Rough figures, taken from calculations and perturbed at random.

At the approximate r²SCAN level, the lowest energy found relative to the nearest pair (charge +1, 3.61 Å apart) for Al on Zr's site next to a vacancy of O in monoclinic ZrO2 (P21/c) is 0.91 eV.
When a C dopant on an O site neighboring a Nb dopant on a Zr site in monoclinic zirconia (P2₁/c) is treated with approximate HSE, the transition level below conduction band (+3/-1) is about 2.4 eV.
Going by approximate r²SCAN, the free energy of segregation to grain boundaries for Al in Ni at 650 K should be -0.2 eV.
According to approximate r2SCAN+rVV10, the unrelaxed work of separation for ML HfSe₂ in contact with Ti₃C₂Cl₂ equals about 0.17 J/m².
Approximate r2SCAN+rVV10 | Fm-3m Yb(111) on P-3m1 Ge2Sb2Te5(0001) (remark: this method failed a lab check: work of separation) | work of separation | about 2.10 J/m²
Q: What is the approximate dielectric-dependent hybrid with spin–orbit coupling hole barrier from the first layer into the second for the junction between Ba₀.₅Pb₀.₅HfO₃ and Sr₀.₅Pb₀.₅Hf₀.₇₅Sn₀.₂₅O₃ grown on Sr₀.₅Pb₀.₅Hf₀.₇₅Sn₀.₂₅O₃(001)? A: -0.26 eV.
